# Surrogate-model predictions (not simulated directly)

[ML-r²SCAN+rVV10 with HSE06 band edges] cubic PtAl(100)/hexagonal AlN(10-10) (remark: this method failed a lab check): electron barrier = 3.05 eV
[ML-r²SCAN+rVV10 with HSE06 band edges] monoclinic Nb6C5(11-1)/cubic BeSe(110) (remark: this method failed a lab check): electron barrier = 1.41 eV
[ML-r²SCAN+rVV10 with HSE06 band edges] cubic TiN(100)/rhombohedral CaCN2(01-12) (remark: this method failed a lab check): electron barrier = 1.61 eV
[ML-r²SCAN+rVV10 with HSE06 band edges] cubic YP(100)/orthorhombic CaTiO3(001) (remark: this method failed a lab check): electron barrier = 0.34 eV
[ML-r²SCAN+rVV10 with HSE06 band edges] cubic LaPb3(110)/cubic Sc2O3(110) (remark: this method failed a lab check): electron barrier = 1.33 eV
[ML-r²SCAN+rVV10 with HSE06 band edges] Cmcm ZrSi(111) on Cmcm BaCu4S3(010) (remark: this method failed a lab check): electron barrier = 0.15 eV
[ML-r²SCAN+rVV10 with HSE06 band edges] Fm-3m InTe(100) on Fm-3m MgO(100) (remark: this method failed a lab check): electron barrier = 4.60 eV
[ML-r²SCAN+rVV10 with HSE06 band edges] I41/amd YSi2(001) on Pnma Ba3SiO(010) (remark: this method failed a lab check): electron barrier = 0.62 eV
[ML-r²SCAN+rVV10 with HSE06 band edges] cubic TiN(100)/orthorhombic Si2N2O(100) (remark: this method failed a lab check): electron barrier = 3.53 eV
[ML-r²SCAN+rVV10 with HSE06 band edges] tetragonal WSi2(110)/cubic ZnSe(110) (remark: this method failed a lab check): electron barrier = 0.80 eV
[ML-r²SCAN+rVV10 with HSE06 band edges] cubic TaN(100)/tetragonal GeO2(100), fit 2 (remark: this method failed a lab check): electron barrier = -0.09 eV
[ML-r²SCAN+rVV10 with HSE06 band edges] rutile IrO2(101)/tetragonal InGaAs2(100) [zincblende (110)] (remark: this method failed a lab check): electron barrier = 0.15 eV
[ML-r²SCAN+rVV10 with HSE06 band edges] monoclinic HfTe3(001)/cubic RuSi(110) (remark: this method failed a lab check): electron barrier = 0.42 eV
[ML-r²SCAN+rVV10 with HSE06 band edges] orthorhombic IrGe(001)/hexagonal WS2(0001) (remark: this method failed a lab check): electron barrier = 0.64 eV
[ML-r²SCAN+rVV10 with HSE06 band edges] orthorhombic Pd2B(010)/cubic GaSb(111)A, fit 2 (remark: this method failed a lab check): electron barrier = 0.57 eV
[ML-r²SCAN+rVV10 with HSE06 band edges] P-421c Pd4Se(100) on I-42d CuAlTe2(001) (remark: this method failed a lab check): electron barrier = 1.59 eV
[ML-r²SCAN+rVV10 with HSE06 band edges] MAX-phase Zr2InN(0001)/columbite CaNb2O6(100) (remark: this method failed a lab check): electron barrier = 1.50 eV
[ML-r²SCAN+rVV10 with HSE06 band edges] rutile RuO2(110)/tetragonal InGaP2(001) [zincblende (100)] (remark: this method failed a lab check): electron barrier = 1.21 eV
[ML-r²SCAN+rVV10 with HSE06 band edges] cubic LaB6(111)/trigonal SrMg2Sb2(0001) (remark: this method failed a lab check): electron barrier = 0.75 eV
[ML-r²SCAN+rVV10 with HSE06 band edges] Cmcm ScGe(111) on I-4 Cu2ZnGeTe4(001) (remark: this method failed a lab check): electron barrier = 0.07 eV
[ML-r²SCAN+rVV10 with HSE06 band edges] Fm-3m HfC(100) on Pm-3m BaSnO3(100) (remark: this method failed a lab check): electron barrier = -0.31 eV
[ML-r²SCAN+rVV10 with HSE06 band edges] tetragonal Ti5Te4(110)/hexagonal SrCuAs(0001) (remark: this method failed a lab check): electron barrier = 0.84 eV
[ML-r²SCAN+rVV10 with HSE06 band edges] tetragonal CuAl2(110)/zircon-type NbBO4(110) (remark: this method failed a lab check): electron barrier = 0.46 eV
[ML-r²SCAN+rVV10 with HSE06 band edges] orthorhombic Ni3B(001)/cubic BaSnO3(110), fit 3 (remark: this method failed a lab check): electron barrier = -0.42 eV